FrIn(SeO4)2 [P-3]; ML-DFT-r2SCAN; electron effective mass: 0.54 m₀